crystal & space group & system & theory & remark & formation energy for E_F in the middle of the band gap [eV] \\
\hline
Zn₄Se₃S & P4̄3m & fluorine substitutional on selenium, in the growth that favours it most & ML-r2SCAN with HSE06 band edges & further charges may be stable & 1.0 \\
Ca₂Bi₂Se₅ & P3̄m1 & strontium substitutional on bismuth, in the growth that favours it most & ML-r2SCAN+rVV10 with HSE06 band edges & further charges may be stable & 0.2 \\